A fitted model's guesses for materials that may not exist (not simulated directly):

With ML-r²SCAN+rVV10 with HSE06 band edges, we obtain for MgSe(100) (Fm-3m) covered by K3Sb(10-11) (P63/mmc) a barrier height for electrons going from MgSe to K3Sb of 0.11 eV.
Calculations on MgSe2(100) (Pa-3) covered by WO3(001) (P4/nmm) with ML-r²SCAN+rVV10 with HSE06 band edges yield a barrier height for electrons going from MgSe2 to WO3 of -3.07 eV.
Calculations on TlBiTe2(10-14) (R-3m) covered by Co3O4(100) (Fd-3m) with ML-r²SCAN+rVV10 with HSE06 band edges yield a barrier height for electrons going from TlBiTe2 to Co3O4 of 1.36 eV.
Calculations on BaTiSi3O9(11-20) (P-6c2) covered by GeS(100) (Pnma) with ML-r²SCAN+rVV10 with HSE06 band edges yield a barrier height for electrons going from BaTiSi3O9 to GeS of 0.14 eV.
Calculations on Fm-3m NaH(100) on R-3m RbPrSe2(10-11) with ML-r²SCAN+rVV10 with HSE06 band edges (remark: 4f levels left out) yield a barrier height for electrons going from RbPrSe2 to NaH of 2.25 eV.
With ML-r²SCAN+rVV10 with HSE06 band edges, we obtain for GaN(11-20) (P63mc) covered by GdAlO3(100) (Pnma) (remark: 4f levels left out) a barrier height for electrons going from GaN to GdAlO3 of 1.88 eV.
Calculations on BN(111)B (F-43m) covered by BaS(100) (Fm-3m) with ML-r²SCAN+rVV10 with HSE06 band edges yield a barrier height for electrons going from BN to BaS of -3.19 eV.
Calculations on F-43m ZnSe(111)A on F-43m CdTe(111)A, fit 2 with ML-r²SCAN+rVV10 with HSE06 band edges yield a barrier height for electrons going from CdTe to ZnSe of 0.61 eV.
With ML-r²SCAN+rVV10 with HSE06 band edges, we obtain for F-43m SiGe(110) on Fm-3m Mg2Ge(111) a barrier height for electrons going from Mg2Ge to SiGe of 0.65 eV.
With ML-r²SCAN+rVV10 with HSE06 band edges, we obtain for ZnO(10-10) (P63mc) covered by MgMoN2(10-10) (P63/mmc) a barrier height for electrons going from ZnO to MgMoN2 of 1.50 eV.
With ML-r²SCAN+rVV10 with HSE06 band edges, we obtain for ZrMo2O8(20-1) (C2/c) covered by CdCl2(0001) (R-3m) a barrier height for electrons going from ZrMo2O8 to CdCl2 of 0.93 eV.
With ML-r²SCAN+rVV10 with HSE06 band edges, we obtain for CdCN2(01-12) (R-3m) covered by KNbO3(100) (Amm2) a barrier height for electrons going from CdCN2 to KNbO3 of -1.83 eV.
With ML-r²SCAN+rVV10 with HSE06 band edges, we obtain for GdTaO4(010) (P2/c) covered by Ge(110) (Fd-3m), fit 2 (remark: 4f levels left out) a barrier height for electrons going from GdTaO4 to Ge of -0.46 eV.
With ML-r²SCAN+rVV10 with HSE06 band edges, we obtain for ScAl3N4(010) (Cm) [wurtzite (11-20)] covered by NiBr2(0001) (R-3m) a barrier height for electrons going from ScAl3N4 to NiBr2 of -2.85 eV.
With ML-r²SCAN+rVV10 with HSE06 band edges, we obtain for Hf2N2S(0001) (P-3m1) covered by BaTiO3(11-20) (R3m) a barrier height for electrons going from Hf2N2S to BaTiO3 of -0.62 eV.
With ML-r²SCAN+rVV10 with HSE06 band edges, we obtain for K2PdCl4(111) (P4/mmm) covered by Na3OCl(100) (Pm-3m) a barrier height for electrons going from K2PdCl4 to Na3OCl of 1.75 eV.
With ML-r²SCAN+rVV10 with HSE06 band edges, we obtain for I4/mmm Sr4P2O(001) on F-43m TiNiSn(110) a barrier height for electrons going from TiNiSn to Sr4P2O of 0.34 eV.
Calculations on Pnma LaScO3(100) on P-3m1 ZrSe2(0001), fit 2 with ML-r²SCAN+rVV10 with HSE06 band edges yield a barrier height for electrons going from ZrSe2 to LaScO3 of 3.97 eV.
Calculations on GaAs(110) (F-43m) covered by PbSe(110) (Fm-3m), fit 2 with ML-r²SCAN+rVV10 with HSE06 band edges yield a barrier height for electrons going from GaAs to PbSe of -1.16 eV.
With ML-r²SCAN+rVV10 with HSE06 band edges, we obtain for ZnGa2O4(100) (Fd-3m) covered by Mg2SiO4(101) (Pnma), fit 2 a barrier height for electrons going from ZnGa2O4 to Mg2SiO4 of 2.91 eV.
With ML-r²SCAN+rVV10 with HSE06 band edges, we obtain for ZnS(0001)B (P63mc) [4H polytype] covered by CdBr2(0001) (P63mc), fit 2 a barrier height for electrons going from ZnS to CdBr2 of -0.66 eV.
With ML-r²SCAN+rVV10 with HSE06 band edges, we obtain for P4/nmm BiOCl(001) on Pnma BaI2(100) a barrier height for electrons going from BaI2 to BiOCl of -2.07 eV.
Calculations on SnSe(010) (Cmcm) covered by Ge4As2Te7(0001) (R-3m) with ML-r²SCAN+rVV10 with HSE06 band edges yield a barrier height for electrons going from SnSe to Ge4As2Te7 of -0.27 eV.
Calculations on Bi2MgO6(110) (P42/mnm) covered by CeO2(111) (Fm-3m) with ML-r²SCAN+rVV10 with HSE06 band edges yield a barrier height for electrons going from Bi2MgO6 to CeO2 of 2.76 eV.